Estimates, from a fitted model

ML-estimated bulk modulus B [GPa]
Nb₀.₇₆Mo₀.₂₄ | 191
Sn₀.₉₇C₀.₀₃ | 49.6
Mg3 Mo2 O7 | 145
Eu1 O6 | 28.6
CaCo1.0199Fe0.0651Ni0.785As2 | 67
MnHAs2 | 45.6
Cl2 Co1 O6 | 23.1
Nb₀.₂Mo₀.₈ | 245